{"compound": "Os(0001)/HfSiO4(100)", "method": "ML-r2SCAN+rVV10 with HSE06 band edges", "barrier height ΦBn [eV]": 3.02}
{"compound": "LaHfF7", "space_group": "F-43m", "method": "ML-HSE06", "ε∞": 2.02}